1. amorphous Ge0.46Te0.43Sb0.11: ML-r²SCAN with HSE06's shift (remark: a learned potential made the glass; this method failed a lab check) estimated Tauc gap 0.34 eV
2. amorphous Ca55Zn45 oxide: ML-r²SCAN with HSE06's shift (remark: a learned potential made the glass; this method failed a lab check) estimated Tauc gap 3.21 eV
3. amorphous lanthanum aluminum zirconium oxynitride (La0.67Al0.2Zr0.13O1.007N0.372): ML-r²SCAN with HSE06's shift (remark: a learned potential made the glass; this method failed a lab check) estimated Tauc gap 3.37 eV
4. amorphous Co50Ti23Ge22Si5 oxide: ML-r²SCAN with HSE06's shift (remark: a learned potential made the glass; this method failed a lab check) estimated Tauc gap 4.15 eV
5. amorphous Nb0.88Ge0.12O2.44: ML-r²SCAN with HSE06's shift (remark: a learned potential made the glass; this method failed a lab check) estimated Tauc gap 4.20 eV
6. amorphous Se0.44S0.31Ge0.25: ML-r²SCAN with HSE06's shift (remark: a learned potential made the glass; this method failed a lab check) estimated Tauc gap 1.96 eV
7. amorphous Zr0.77Bi0.23O1.89: ML-r²SCAN with HSE06's shift (remark: a learned potential made the glass; this method failed a lab check) estimated Tauc gap 4.10 eV
8. amorphous Te0.72In0.24Sn0.04: ML-r²SCAN with HSE06's shift (remark: a learned potential made the glass; this method failed a lab check) estimated Tauc gap 0.68 eV
9. amorphous La21.7Si17O50.9N10.4: ML-r²SCAN with HSE06's shift (remark: a learned potential made the glass; this method failed a lab check) estimated Tauc gap 4.56 eV
10. amorphous aluminum magnesium barium oxynitride (Al0.74Mg0.18Ba0.08O1.137N0.155): ML-r²SCAN with HSE06's shift (remark: a learned potential made the glass; this method failed a lab check) estimated Tauc gap 4.79 eV
11. amorphous Hf13Sn16Pb38Se33: ML-r²SCAN with HSE06's shift (remark: a learned potential made the glass; this method failed a lab check) estimated Tauc gap 0.98 eV
12. amorphous Si0.38Mg0.28Al0.24B0.1O1.55: ML-r²SCAN with HSE06's shift (remark: a learned potential made the glass; this method failed a lab check) estimated Tauc gap 6.11 eV
13. amorphous Bi0.51Ta0.45Ti0.04O1.97: ML-r²SCAN with HSE06's shift (remark: a learned potential made the glass; this method failed a lab check) estimated Tauc gap 3.93 eV
14. amorphous Ta77W15Ge8 oxide: ML-r²SCAN with HSE06's shift (remark: a learned potential made the glass; this method failed a lab check) estimated Tauc gap 4.36 eV
15. amorphous K0.5Hf0.36Zr0.14O1.25: ML-r²SCAN with HSE06's shift (remark: a learned potential made the glass; this method failed a lab check) estimated Tauc gap 5.02 eV
16. amorphous Zr0.65Y0.27Te0.08O1.86: ML-r²SCAN with HSE06's shift (remark: a learned potential made the glass; this method failed a lab check) estimated Tauc gap 4.59 eV
17. amorphous Ti0.79Si0.08Sr0.08Hf0.05O1.92: ML-r²SCAN with HSE06's shift (remark: a learned potential made the glass; this method failed a lab check) estimated Tauc gap 4.13 eV
18. amorphous Te0.39Se0.26Ge0.23Ag0.12: ML-r²SCAN with HSE06's shift (remark: a learned potential made the glass; this method failed a lab check) estimated Tauc gap 0.57 eV
19. amorphous Ti0.71Hf0.24Nb0.05O2.02: ML-r²SCAN with HSE06's shift (remark: a learned potential made the glass; this method failed a lab check) estimated Tauc gap 4.08 eV
20. amorphous Ge16Se75S9: ML-r²SCAN with HSE06's shift (remark: a learned potential made the glass; this method failed a lab check) estimated Tauc gap 1.72 eV
21. amorphous B0.67La0.16Sr0.17O1.42: ML-r²SCAN with HSE06's shift (remark: a learned potential made the glass; this method failed a lab check) estimated Tauc gap 6.58 eV
22. amorphous Y0.7Si0.25Hf0.05O1.65: ML-r²SCAN with HSE06's shift (remark: a learned potential made the glass; this method failed a lab check) estimated Tauc gap 5.74 eV
23. amorphous Si0.66Ge0.3Se0.04: ML-r²SCAN with HSE06's shift (remark: a learned potential made the glass; this method failed a lab check) estimated Tauc gap 1.06 eV
24. amorphous Al0.65Zr0.14Ti0.11B0.1O1.63: ML-r²SCAN with HSE06's shift (remark: a learned potential made the glass; this method failed a lab check) estimated Tauc gap 4.39 eV